Estimates from a network trained on simulations for materials that may not exist (not first-principles results).

| formula | symmetry | functional | Young modulus [GPa] |
|---|---|---|---|
| LuTi2As3 (lutetium titanium arsenide) | #164 | ML-r2SCAN meta-GGA | 173 |